Properties predicted by machine learning for possibly hypothetical materials (not calculations).

1. L12 ScRh₃(100) contact on InSe(0001) (P6₃/mmc): ML-r²SCAN+rVV10 with HSE06 band edges (remark: this method failed a lab check) E_c − E_F at the interface 0.51 eV